- MgCdI4 (C2/m): ML-DFT-HSE06 estimated band gap 3.14 eV
- BaGa2SnS6 (C2/c, no. 15): ML-DFT-HSE06 estimated band gap 1.40 eV
- K2BeSe2 (Ibam, no. 72): ML-DFT-HSE06 estimated band gap 3.82 eV
- MgAl2SnP4 (I-42m): ML-DFT-HSE06 estimated band gap 2.26 eV
- Sr9Sb2Mo2O17 (P2, no. 3): ML-DFT-HSE06 estimated band gap 1.91 eV
- Ga3AlP4 (P3m1): ML-DFT-HSE06 estimated band gap 2.25 eV
- Nb2PS10 (P2_12_12, no. 18): ML-DFT-HSE06 estimated band gap 2.32 eV
- Ni7PdGa16S32 (C2/m): ML-DFT-HSE06 estimated band gap 1.48 eV